Li on Sn's site in ZnSn2O5 (space group Cmcm) was studied in ML-HSE06 (remark: further charges may be stable), where its (0/+) thermodynamic transition level above the valence band edge equals 0.39 eV. Within ML-r2SCAN with HSE06 band edges, Cr replacing Ga (Cr_Ga) in Sr2ScGaS5 (space group Cmc21) (remark: further charges may be stable) is found to have a (0/+) thermodynamic transition level above the valence band edge of 0.85 eV.